{"formula": "AgCs3Ge4", "sg": "Pmmn", "xc": "ML-DFT (r2SCAN)", "estimated volumetric deformation potential of the energy gap [eV]": 0.58}
{"formula": "tetragonal SnO(001)/SiO2(001) [I-42d] interface", "xc": "ML-r2SCAN+rVV10 with HSE06 band edges", "conduction-band offset (SnO minus SiO2) [eV]": -2.91}
{"formula": "Ba7MnGa6O18", "sg": "R-3", "xc": "ML-r2SCAN+U shifted to the HSE06 gap", "birefringence (λ = 589 nm)": 0.0222}
{"formula": "GaZnPS", "sg": "R3m", "case": "Na(Zn)", "xc": "ML-r2SCAN, against HSE06's band edges", "ionisation energy of the defect's deepest level with respect to the closer band edge [eV]": 0.394}
{"formula": "Ni6FeZr3SbO16", "sg": "I-4m2", "xc": "ML-r2SCAN+U", "estimated volumetric deformation potential of the energy gap [eV]": 0.55}
{"formula": "BaAgCoF6", "sg": "P4/m", "xc": "ML-DFT (r2SCAN)", "B/G ratio": 3.10}
{"formula": "Ir32Co7In4Al21", "sg": "P-4m2", "xc": "ML-DFT (r2SCAN)", "E-modulus [GPa]": 297}
{"formula": "CoB2", "sg": "P6/mmm", "xc": "ML-r2SCAN+rVV10", "net magnetization [Bohr magnetons per atom]": 0.000}